{"compound": "amorphous Hf21Se79", "method": "ML-r2SCAN with HSE06's shift", "remark": "a learned potential made the glass; this method failed a lab check", "estimated Tauc gap [eV]": 1.70}
{"compound": "AlYN2", "space_group": "I-42d", "system": "one aluminum and one yttrium atom with their lattice sites swapped, charge: 0", "method": "ML-DFT-r2SCAN", "formation energy of a pair of neighbouring anti-site defects [eV]": 2.19}
{"compound": "Ca2TiSnSi2O10", "space_group": "P-1", "system": "Al on Ti's site", "method": "ML-r2SCAN with HSE06 band edges", "remark": "further charges may be stable", "trap level Et − Ev (-/0) [eV]": 1.60}
{"compound": "Nb3Rb5F14", "space_group": "P42/mnm", "method": "ML-r2SCAN+U and HSE06", "static dielectric constant κ": 6.6}
{"compound": "Ga3Pt4Ge5(111) slab", "space_group": "P-43m", "method": "ML-DFT-r2SCAN", "surface energy σ [J/m^2]": 0.83}
{"compound": "Y3ONS2", "space_group": "C2/m", "system": "point defect Cl_O, growth conditions most conducive to defect formation", "method": "ML-r2SCAN with HSE06 band edges", "remark": "further charges may be stable", "ΔHf (EF = E_VBM + Eg/2) [eV]": 0.10}
{"compound": "amorphous Si0.47Al0.39Zr0.14OxNy (N/(N+O) = 0.17)", "method": "ML-r2SCAN with HSE06's shift", "remark": "a learned potential made the glass; this method failed a lab check", "estimated Tauc gap [eV]": 4.63}
{"compound": "amorphous Si0.55La0.45OxNy (N/(N+O) = 0.38)", "method": "ML-DFT-HSE06", "remark": "a learned potential made the glass", "estimated band gap (tail states included) [eV]": 4.12}
{"compound": "RhTe2–monolayer GaS interface", "method": "ML-r2SCAN+rVV10", "rigid work of separation [J/m^2]": 0.24}
{"compound": "amorphous S10Sn11Te79", "method": "ML-r2SCAN+rVV10", "remark": "a learned potential made the glass", "gravimetric density [g/cc]": 5.63}
{"compound": "P-4m2 AlInP2(112) [zincblende (110)] on C2/m As2Te3(100)", "method": "ML-r2SCAN+rVV10 with HSE06 band edges", "ΔEv (film relative to the substrate) [eV]": -0.41}
{"compound": "SnZrCa2Si2O10", "space_group": "P-1", "method": "ML-DFT-HSE06", "estimated bandgap energy [eV]": 5.89}
{"compound": "I-42d AgGaS2(101) on Pnma Sr2Ge(001)", "method": "ML-r2SCAN+rVV10 with HSE06 band edges", "ΔEv (film relative to the substrate) [eV]": -1.71}
{"compound": "InNaSe2O8", "space_group": "P2/c", "method": "ML-DFT-r2SCAN", "estimated bandgap energy [eV]": 3.21}
{"compound": "Bi4In5S(001) slab", "space_group": "I4/mmm", "method": "ML-RPBE", "ΔE_CO* (RPBE) [eV]": -0.01}
{"compound": "Nb2Zr2O9–GaN interface", "method": "ML-r2SCAN with hybrid band edges", "remark": "a learned potential made the glass; this method failed a lab check", "ΔEc (insulator relative to the semiconductor) [eV]": 0.92}
{"compound": "ordered Sn0.75Ge0.25O2", "space_group": "Immm", "system": "point defect H_i", "method": "an ML model of the study of a defect (r2SCAN, against HSE06's band edges, with one trapped carrier's self-interaction removed)", "remark": "further charges may be stable", "mid-gap defect formation energy in the most favourable chemical-potential limit [eV]": -0.48}
{"compound": "amorphous As18Sb35Se47", "method": "ML-DFT-HSE06", "remark": "a learned potential made the glass", "estimated bandgap without tail states [eV]": 1.72}
{"compound": "amorphous Ti59Nb35Bi6 oxide", "method": "ML-r2SCAN+rVV10", "remark": "a learned potential made the glass", "formation energy E_f [eV atom⁻¹]": -3.04}
{"compound": "Pd (100) (Fm-3m) contact on MgTe (10-10) (P63mc)", "method": "ML-r2SCAN+rVV10 with HSE06 band edges", "remark": "this method failed a lab check", "barrier height ΦBn [eV]": 1.77}
{"compound": "ordered Ta0.5Nb0.5Ru", "space_group": "P4/mmm", "method": "ML-DFT-r2SCAN", "shear modulus μ [GPa]": 76}
{"compound": "Zr2Cu/AlGaN2 (0001) Schottky contact", "method": "ML-r2SCAN with HSE06 band edges", "remark": "this method failed a lab check", "barrier height ΦBn [eV]": 1.40}
{"compound": "Al3Sc(111) on La2SiO5(100) (X1 oxyorthosilicate structure)", "method": "ML-r2SCAN+rVV10", "remark": "this method failed a lab check", "interface separation energy [J/m^2]": 1.05}
{"compound": "ZnTa2Zr5Mg2N12", "space_group": "P-1", "method": "ML-DFT-HSE06", "optical permittivity ε_opt": 8.1}
{"compound": "ordered Hg0.5Zn0.5Se(110) slab", "space_group": "Ibam", "method": "ML-RPBE", "RPBE ΔE_ads(*Cl) [eV]": 0.60}
{"compound": "interface between Cu (001) and Sr-terminated SrHfO3 (101) (orthorhombic perovskite structure)", "method": "ML-r2SCAN+rVV10 with HSE06 band edges", "barrier height ΦBn [eV]": 2.40}
{"compound": "Co2MgK3F9", "space_group": "P4/mmm", "system": "at T = 300 K", "method": "ML-r2SCAN+U", "monoisotopic lattice thermal conductivity [W/(m K)]": 2.69}
{"compound": "ScMn6In6", "space_group": "P6/mmm", "system": "neutral Sc vacancy, Sc-rich", "method": "ML-DFT-r2SCAN", "E_f [eV]": 2.09}
{"compound": "C solute in W at 500 K", "method": "ML-DFT-r2SCAN", "Gibbs energy of GB segregation [eV]": -2.85}
{"compound": "TiC/BeTe (001) Schottky contact", "method": "ML-DFT-r2SCAN", "energy per unit interface area [J/m^2]": 0.67}
{"compound": "AgPd3Mg4(10-11) slab", "space_group": "R-3m", "method": "ML-DFT-r2SCAN", "work function [eV]": 3.74}
{"compound": "BiMg7Se5", "space_group": "Cmcm", "method": "ML-r2SCAN+rVV10", "ΔHf [eV atom⁻¹]": -1.08}